1. cubic Li2S(110)/tetragonal LaOBr(001) heterointerface, coincidence cell 2: ML-r2SCAN+rVV10 with HSE06 band edges barrier height for holes going from Li2S to LaOBr 1.9 eV
2. thortveitite-type In2Si2O7(110)/rhombohedral Al2O3(0001) heterointerface: ML-r2SCAN+rVV10 with HSE06 band edges barrier height for holes going from In2Si2O7 to Al2O3 -0.6 eV
3. orthorhombic Ge2ON2(110)/orthorhombic YAlO3(001) heterointerface: ML-r2SCAN+rVV10 with HSE06 band edges barrier height for holes going from Ge2ON2 to YAlO3 0.4 eV
4. Im-3 IrP3(100) on Pnma CaTiO3(010): ML-r2SCAN+rVV10 with HSE06 band edges barrier height for holes going from IrP3 to CaTiO3 3.7 eV
5. trigonal GeO2(01-11)/cubic Cu3NbS4(110) heterointerface: ML-r2SCAN+rVV10 with HSE06 band edges barrier height for holes going from GeO2 to Cu3NbS4 -2.9 eV
6. tetragonal CdSnAs2(110)/hexagonal MoTe2(0001) heterointerface: ML-r2SCAN+rVV10 with HSE06 band edges barrier height for holes going from CdSnAs2 to MoTe2 0.2 eV
7. rhombohedral RbSmO2(10-14)/monoclinic Nb2O5(111) heterointerface: ML-r2SCAN+rVV10 with HSE06 band edges (remark: 4f levels left out) barrier height for holes going from RbSmO2 to Nb2O5 1.5 eV
8. orthorhombic Bi2SiO5(100)/cubic BeSe(110) heterointerface: ML-r2SCAN+rVV10 with HSE06 band edges barrier height for holes going from Bi2SiO5 to BeSe -2.2 eV
9. cubic BaSe(100)/orthorhombic Sc2Se3(001) heterointerface: ML-r2SCAN+rVV10 with HSE06 band edges barrier height for holes going from BaSe to Sc2Se3 -0.5 eV
10. tetragonal CaMoO4(001)/rhombohedral YOF(0001) heterointerface: ML-r2SCAN+rVV10 with HSE06 band edges barrier height for holes going from CaMoO4 to YOF -0.7 eV
11. orthorhombic NiFe2O4(011) [spinel (111)]/half-Heusler LiAlGe(110) heterointerface: ML-r2SCAN+rVV10 with HSE06 band edges barrier height for holes going from NiFe2O4 to LiAlGe -1.8 eV
12. Cmcm Ta3N5(110) on P31c Si3N4(10-10): ML-r2SCAN+rVV10 with HSE06 band edges barrier height for holes going from Ta3N5 to Si3N4 0.1 eV